Estimates, from a fitted model

# ML-estimated thermal expansion coefficient [10⁻⁶/K]; ML-estimated atomic volume [Å³]; ML-estimated formation enthalpy [eV per atom]
B12.6C0.4N2 6.3 7.2 -0.35
YbBPtO5 5.8 10.8 -2.3
K3Pr3Pb2S8O30 15.5 13.8 -2.1
Zr3SiC2 7.8 14.8 -1.0
SrMnAs2O7 11.5 13.5 -2.1
Ga2Fe3C3O12 9.8 9.9 -1.7
Ta5Si6 7.8 15.1 -0.51
Sr6Ru2ON6 14.4 17.8 -1.0
Dy2.85Tm0.15Ge3O10.5 4.8 13.0 -2.9
YMg4Si4 13.9 19.6 -0.34
La0.74Ho0.26 8.1 35 -0.05
Pd2Ru12P7 9.8 13.4 -0.52
Mg4O 21.5 17.5 -0.9
Ti3Si0.16Ge0.84C2 8.7 12.2 -0.9
LaCuAs2 14.8 21 -0.9
orthorhombic V0.9TaSn0.1O5 (space group Pnma, no. 62) -2.4 16.0 -2.7